Machine-learning estimates for known or invented materials:

ML-hybrid DFT (HSE06) predicts that triclinic C8H10CuN8O6 in No. 2 has a predicted bandgap of 3.79 eV.